Surrogate-model predictions (not calculations).

- Al5As3Li6S17Zn2 [#15]: ML-r2SCAN with spin–orbit coupling spin-splitting strength α in the conduction band 0.0000 eV Å
- Be2Br7Gd3S3 [#99]: ML-r2SCAN+rVV10 and r2SCAN effective longitudinal optical phonon frequency 25.4 meV
- Cu3Ta7O19 [P63]: ML-r2SCAN+U and HSE06 strongest infrared line wavenumber 472 cm^-1
- Mg12RhZn6 [#148]: ML-r²SCAN transverse wave speed cT 2.64 km s⁻¹
- Ti-terminated TiB2(0001)/Cd(0001) interface: ML-r2SCAN+rVV10 (remark: this method failed a lab check) W_adh (upper limit 2 × metal surface energy) 0.94 J m-2
- AgCO3Tl3 [#188]: ML-r2SCAN shifted to the HSE06 gap RI at 589 nm (along c) 2.64
- Au4GaSn [#123]: ML-r²SCAN Im ε_inter at ħω = 0.5 eV 84
- Y3AlS6 [Cmc21]: ML-r²SCAN largest electromechanical coupling k_t² 0.06 %
- InGaAs (12.5% In)/InAlAs (62.5% In) heterostructure on a (110) InP substrate: ML-HSE06 with spin–orbit coupling estimated energy gap of the second layer 1.16 eV
- CsGe3Mo4 [#129]: ML-r2SCAN+rVV10 volume 21.6 A^3/atom
- CrGe3NaO8 [#2], calculated at 300 K: ML-r²SCAN heat-capacity-weighted anharmonic linewidth (% of frequency) 2.77
- IO3Tl [#161]: ML-HSE optical index n 2.03